Learned estimates of DFT results for real and hypothetical materials

When Rb2MgCl4 (Pbam) is calculated with ML-r²SCAN, the vibrational Helmholtz free energy at 298 K is -41 meV atom⁻¹.
We ran ML-r²SCAN+U on sodium triborate (NaB3O5) (Pna21) and found that its vibrational Helmholtz free energy at 298 K is 104 meV atom⁻¹.
When As2 Cd2 K1 Na1 O8 (P-1) is calculated with ML-r²SCAN, the vibrational Helmholtz free energy at 298 K is 23 meV atom⁻¹.
We ran ML-r²SCAN+U on rubidium tetrachloromanganate(II) (Rb2MnCl4) (Pbam) and found that its vibrational Helmholtz free energy at 298 K is -47 meV atom⁻¹.
We ran ML-r²SCAN on Ca2C3 (C2/m) and found that its vibrational Helmholtz free energy at 298 K is 55 meV atom⁻¹.
We ran ML-r²SCAN on Co2 Si2 Y1 Zr1 (Pm-3m) and found that its vibrational Helmholtz free energy at 298 K is 1 meV atom⁻¹.
When Fe1 Hf1 Nb1 O10 V2 (Cc) is calculated with ML-r²SCAN+U, the vibrational Helmholtz free energy at 298 K is 44 meV atom⁻¹.
When barium fluoride (BaF2) (Pbcn) is calculated with ML-r²SCAN+rVV10, the vibrational Helmholtz free energy at 298 K is -18 meV atom⁻¹.